# Approximate values from a learned model for real and hypothetical materials

a-HfO$_2$ with a crystalline TaNbPt$_2$ metal gate | ML-r2SCAN (remark: a learned potential made the glass) | unrelaxed interfacial separation energy per unit area: 3.31 J/m^2
Pm-3m SmRh(110) on P4/nmm WO3(001) | ML-r²SCAN+rVV10 with HSE06 band edges (remark: this method failed a lab check; 4f levels left out) | n-type Schottky barrier: -0.90 eV
amorphous Zn$_{0.49}$Al$_{0.3}$Mg$_{0.21}$O$_{1.15}$ | ML-r²SCAN+rVV10 (remark: a learned potential made the glass) | Young modulus: 106 GPa
LiGeSi$_3$N$_4$ in Cm | ML-r²SCAN+rVV10 | bulk elastic modulus: 122 GPa
calcium hafnium sulfide (CaHfS$_3$) in P$\bar{1}$, neutral V$_\text{Ca}$ defect, Ca-rich chemical potentials | ML-r2SCAN | formation energy E$_f$: 6.63 eV
cubic aluminum phosphide (110) on indium monoselenide (0001) [P6$_3$/mmc] | ML-r²SCAN+rVV10 with HSE06 band edges | valence band offset (AlP relative to InSe): -0.49 eV
Rb$_2$SiO$_2$(NH$_2$)$_2$ in P2$_1$/c | ML-r2SCAN | ε(0): 6.8
amorphous Sb71Ge19Ga10 oxide | ML-r2SCAN (remark: a learned potential made the glass) | low-frequency dielectric constant: 13.2
CrBr2Cl in C2/m | ML-r²SCAN+rVV10 | electron effective mass m*: 3.2 m₀
palladseite (Pd$_{17}$Se$_{15}$) | ML-r2SCAN (remark: without LO-TO splitting) | maximum zone-center phonon frequency (no LO-TO splitting): 252 cm-1
β-Al$_x$In$_{1-x}$GaO$_3$ (x = 0.75)/β-In$_2$O$_3$ on β-Al$_{0.75}$Ga$_{1.25}$O$_3$(001) | an ML model of a dielectric-dependent hybrid+SOC (remark: this method failed a lab check) | valence band offset (β-Al$_{0.75}$In$_{0.25}$GaO$_3$ relative to β-In$_2$O$_3$): -0.47 eV
ZrTaAl in Imma, (110) surface | ML-RPBE | C adsorption energy (RPBE): 0.64 eV
amorphous Te$_{0.59}$Se$_{0.31}$Ge$_{0.1}$ | ML-r²SCAN+rVV10 (remark: a learned potential made the glass) | Young modulus: 17.4 GPa
Fe$_2$I$_5$F in P1 | ML-r²SCAN+U+rVV10 | electron effective mass m*: 8.4 m₀
Na$_4$U$_2$SnPdSe$_8$ in P2$_1$ | ML-r²SCAN+rVV10 | electron effective mass m*: 7.9 m₀
CaCuPt in Imma | ML-r2SCAN | bulk elastic modulus: 113 GPa
AlSiSe3 in P-31m, O on Se's site, in the growth that favours it most | ML-r²SCAN+rVV10 with HSE06 band edges (remark: further charges may be stable) | ΔH$_f$ (E$_F$ = E$_{VBM}$ + E$_g$/2): 1.79 eV
Sr$_2$Zn$_4$Si$_4$Ge in Pm, (110) face | ML-r²SCAN+rVV10 | electron work function: 3.62 eV
C$_8$H$_{10}$Mn$_3$N$_8$O$_{10}$ in P2$_1$/c | ML-r²SCAN+rVV10 | hole effective mass m$_p$*: 18.7 m₀
ruthenium aluminide (110)/zirconium diselenide monolayer junction | ML-r²SCAN+rVV10 | unrelaxed separation energy per unit area: 1.48 J/m^2
amorphous Ti$_{0.66}$Hf$_{0.34}$O$_x$ | ML-r²SCAN+rVV10 (remark: a learned potential made the glass) | Young modulus: 132 GPa
amorphous Ge49Sc44Al7 oxide | an ML model of a learned potential | volumetric mass density: 3.74 g/cc
sodium niobate/yttrium indium oxide on Ba$_{0.5}$Pb$_{0.5}$Sn$_{0.5}$Ti$_{0.5}$O$_3$(001) | an ML model of a dielectric-dependent hybrid+SOC (remark: this method failed a lab check) | valence band offset (NaNbO$_3$ relative to YInO$_3$): 0.09 eV
PbY$_2$ZrO$_6$ in Cmc2$_1$ | ML-r2SCAN | electron effective mass m*: 1.00 m₀
YCuO$_2$ in R$\bar{3}$m, F$_\text{O}$ defect, under the most favorable growth conditions for the defect | ML-r²SCAN with HSE06 band edges (remark: further charges may be stable) | ΔH$_f$ (E$_F$ = E$_{VBM}$ + E$_g$/2): 2.27 eV
silicon carbide (10$\bar{1}$0) (4H type) with a CuZn (110) overlayer | ML-r²SCAN+rVV10 with HSE06 band edges | n-type Schottky barrier: 1.78 eV
amorphous hafnium aluminum lanthanum oxynitride (Al/(Hf+Al+La) = 0.09, La/(Hf+Al+La) = 0.06, N/(N+O) = 0.32) | ML-r²SCAN+rVV10 (remark: a learned potential made the glass) | Young modulus: 155 GPa
Hg0.5Cd0.5S/In0.5Al0.5As0.5P0.5 on InP(001) | ML-HSE06+SOC (remark: this method failed a lab check) | conduction band offset (In$_{0.5}$Al$_{0.5}$As$_{0.5}$P$_{0.5}$ relative to Hg$_{0.5}$Cd$_{0.5}$S): 1.20 eV
zinc indate (ZnIn$_2$O$_4$) in Imma | ML-r²SCAN+U and HSE06 | ε(0): 11.1
amorphous Si-N (49 at.% N, balance Si, 2.445 g/cm3) | ML-r²SCAN+rVV10 (remark: a learned potential made the glass) | formation energy per atom (E$_{form}$): -0.79 eV per atom
PdNIn$_2$ in P$\bar{3}$m1, (10$\bar{1}$0) face | ML-r2SCAN | surface energy per unit area: 0.91 J/m^2
V$_3$TaSn$_2$O$_{12}$ in Cmmm | ML-r²SCAN+U | ΔH$_f$: -2.42 eV per atom